Estimates, from a fitted model

Table. ML-estimated modulus of rigidity [GPa].
CaGeAs2, 20
Ti2As3, 66
thallium tribromide, 5.7
TaCoS4, 33
YbAl2Sb2, 29
FeRh7, 130
H16Cl2O15, 7.4
TbGa6, 36
Cs2.25K0.75Sb, 6.0
BaFe2O7Sm2, 72
Cr4Re3O12, 110
KSi3BO8, 46
FeCoMn, 77
LiTi3AlO8, 65
Dy3Fe62B14, 80
Zr2.05Ni2Sn0.95, 66